Machine-learning estimates, not calculations

* rhombohedral Sr2NBr (10-14)/orthorhombic LaYO3 (100): ML-estimated r²SCAN+rVV10 work of separation (WoS) 0.82 J m-2
* cubic AlP (110)/orthorhombic InI (001): ML-estimated r²SCAN+rVV10 work of separation (WoS) 0.55 J m-2
* cubic V (110)/cubic Cs2TeBr6 (111): ML-estimated r²SCAN+rVV10 (remark: this method failed a lab check: work of separation) work of separation (WoS) 1.55 J m-2
* hexagonal AuSn (10-10)/tetragonal TlInTe2 (110): ML-estimated r²SCAN+rVV10 (remark: this method failed a lab check: work of separation) work of separation (WoS) 0.87 J m-2
* hexagonal VP (10-10)/hexagonal YInO3 (10-10): ML-estimated r²SCAN+rVV10 (remark: this method failed a lab check: work of separation) work of separation (WoS) 1.41 J m-2
* P42/mnm MoO2(100) on Pm-3m CsPbF3(110): ML-estimated r²SCAN+rVV10 (remark: this method failed a lab check: work of separation) work of separation (WoS) 0.87 J m-2
* Ru(0001) on ZrO2-ended BaZrO3(001) (cubic perovskite structure): ML-estimated r²SCAN+rVV10 (remark: this method failed a lab check: a work of adhesion's change between two substrates) interfacial cleavage energy 1.43 J m-2
* cubic PtAl (111)/cubic NiSi2 (111): ML-estimated r²SCAN+rVV10 work of separation (WoS) 3.52 J m-2
* cubic VIr3 (110)/hexagonal MoP (10-10): ML-estimated r²SCAN+rVV10 work of separation (WoS) 4.14 J m-2
* hexagonal Tc (10-11)/cubic ZrO2 (110): ML-estimated r²SCAN+rVV10 (remark: this method failed a lab check: work of separation) work of separation (WoS) 1.87 J m-2
* tetragonal Sr4P2O (110)/orthorhombic Rb2P3 (111): ML-estimated r²SCAN+rVV10 work of separation (WoS) 0.54 J m-2
* tetragonal InBi (001)/orthorhombic FeAl6 (111): ML-estimated r²SCAN+rVV10 work of separation (WoS) 0.91 J m-2
* B-terminated AlB2 (0001) with a Cu3Au (111) overlayer: ML-estimated r²SCAN+rVV10 (remark: this method has passed no lab check, and failed one on pairs that react) interfacial cleavage energy 2.77 J m-2
* orthorhombic Mo2C (010)/cubic RhSi (110): ML-estimated r²SCAN+rVV10 work of separation (WoS) 3.78 J m-2
* cubic Ni (100)/hexagonal Hf5Si3 (10-10): ML-estimated r²SCAN+rVV10 work of separation (WoS) 4.86 J m-2
* hexagonal Tb (10-10)/hexagonal ZrTe (10-11): ML-estimated r²SCAN+rVV10 work of separation (WoS) 2.21 J m-2
* P63/mcm Ti5Si3(0001) on Pm-3m TiRe(100): ML-estimated r²SCAN+rVV10 work of separation (WoS) 5.22 J m-2
* cubic TaN (100)/cubic Ir2P (100): ML-estimated r²SCAN+rVV10 work of separation (WoS) 4.66 J m-2
* orthorhombic PtSi (100)/monoclinic InGa3N4 (010) [wurtzite (11-20)]: ML-estimated r²SCAN+rVV10 (remark: this method failed a lab check: work of separation) work of separation (WoS) 2.54 J m-2
* Fm-3m Pt(110) on Fd-3m C(111): ML-estimated r²SCAN+rVV10 (remark: this method failed a lab check: work of separation) work of separation (WoS) 4.89 J m-2
* cubic Fe3Al (100)/tetragonal TaO2 (100): ML-estimated r²SCAN+rVV10 work of separation (WoS) 2.05 J m-2
* InSe (0001) (P63/mmc)/trigonal Pr2O3 (0001): ML-estimated r²SCAN+rVV10 work of separation (WoS) 0.53 J m-2
* Fm-3m Ni(100) on P63/mmc Zr2N2S(0001): ML-estimated r²SCAN+rVV10 (remark: this method failed a lab check: work of separation) work of separation (WoS) 2.81 J m-2
* tetragonal NbP (101)/cubic Pt (111): ML-estimated r²SCAN+rVV10 work of separation (WoS) 4.23 J m-2